Approximate values: calculated results with some random noise added.

For the lowest site segregation energy ΔE_seg for Hf in the W matrix (T = 900 K), the approximate DFT-r2SCAN value is about -0.60 eV.
In this work, the lowest site segregation energy ΔE_seg for Cu in the Ag matrix (T = 700 K) at the approximate DFT-r2SCAN level is about -0.3 eV.
For reference, the approximate DFT-r2SCAN lowest site segregation energy ΔE_seg for P solute in hcp Co at 800 K is -0.47 eV.
The predicted lowest site segregation energy ΔE_seg for vanadium in the Al matrix (T = 850 K), using approximate DFT-r2SCAN, is about -0.34 eV.
Here the lowest site segregation energy ΔE_seg for Mg in the Ti matrix (T = 900 K) is given by approximate DFT-r2SCAN as 0.22 eV.
Here the lowest site segregation energy ΔE_seg for Ru in W at 700 K is given by approximate DFT-r2SCAN as -2.0 eV.
For H in the Al matrix (T = 800 K), we find the approximate DFT-r2SCAN lowest site segregation energy ΔE_seg to be about -0.14 eV.
For a system consisting of C in the Ru matrix (T = 400 K), the approximate DFT-r2SCAN lowest site segregation energy ΔE_seg is about -2.01 eV.
This section concerns K in the Cu matrix (T = 500 K), whose lowest site segregation energy ΔE_seg in approximate DFT-r2SCAN is -2.1 eV.
Q: What is the approximate DFT-r2SCAN lowest site segregation energy ΔE_seg for Os in the Ru matrix (T = 400 K)? A: -0.02 eV.
With exchange and correlation described by approximate DFT-r2SCAN, the lowest site segregation energy ΔE_seg for Zn in the Ni matrix (T = 700 K) is -0.39 eV.
We report the approximate DFT-r2SCAN lowest site segregation energy ΔE_seg for Ni in the Ti matrix (T = 550 K) as -0.49 eV.
With exchange and correlation described by approximate DFT-r2SCAN, the lowest site segregation energy ΔE_seg for W in the Cu matrix (T = 400 K) is -0.6 eV.
